Machine-learning estimates, not calculations

With ML-r2SCAN+rVV10, we obtain for orthorhombic RuB₂(001) on a monoclinic Bi₂O₃(010) substrate (remark: this method failed a lab check: work of separation) a work of separation of 1.15 J/m².

With ML-r2SCAN+rVV10, we obtain for tetragonal Fe₂B(211) on a cubic TlBr(110) substrate (remark: this method failed a lab check: work of separation) a work of separation of 0.78 J/m².

Calculations on P4/mmm NbRu(101) on P-3m1 La2O3(01-11) with ML-r2SCAN+rVV10 (remark: this method failed a lab check: work of separation) yield a work of separation of 1.85 J/m².

Calculations on I41/amd LuVO4(100) on P43212 Y2Ge2O7(100) with ML-r2SCAN+rVV10 yield a work of separation of 1.23 J/m².

With ML-r2SCAN+rVV10, we obtain for cubic LiZn(110) on a hexagonal NbN(101̄0) substrate a work of separation of 2.06 J/m².

With ML-r2SCAN+rVV10, we obtain for hexagonal LiPd(0001) on a rhombohedral PtCoO₂(0001) substrate a work of separation of 5.65 J/m².

Calculations on tetragonal W₂B(101) on a trigonal Ni₂In₃(0001) substrate with ML-r2SCAN+rVV10 yield a work of separation of 3.02 J/m².

With ML-r2SCAN+rVV10, we obtain for a film of Pd(001) on Ti-ended PbTiO₃(100) (remark: this method failed a lab check: a work of adhesion's change between two substrates) a work of separation of 1.4 J/m².

Calculations on a film of Ca(001) on LaOCl(001) with ML-r2SCAN+rVV10 (remark: this method failed a lab check: a work of adhesion's change between two substrates) yield a work of separation of 0.45 J/m².

With ML-r2SCAN+rVV10, we obtain for cubic GaN(110) on a cubic Cu₃NbS₄(110) substrate a work of separation of 0.96 J/m².

With ML-r2SCAN+rVV10, we obtain for cubic TmTl(110) on a cubic Cu(110) substrate a work of separation of 2.88 J/m².

With ML-r2SCAN+rVV10, we obtain for Fm-3m Ir(110) on I-42d AgInS2(110) (remark: this method failed a lab check: work of separation) a work of separation of 2.44 J/m².

Calculations on cubic LaRu₂(110) on a cubic YIr₂(110) substrate with ML-r2SCAN+rVV10 yield a work of separation of 4.41 J/m².

With ML-r2SCAN+rVV10, we obtain for TiAl(101) on Y-ended YB2(0001) (aluminium diboride structure) (remark: this method has passed no lab check, and failed one on pairs that react) a work of separation of 2.6 J/m².

With ML-r2SCAN+rVV10, we obtain for tetragonal TiGa₃(001) on an orthorhombic ZrSi₂(010) substrate a work of separation of 4.26 J/m².

Calculations on cubic Li(110) on a monoclinic CoGe(001) substrate with ML-r2SCAN+rVV10 yield a work of separation of 2.43 J/m².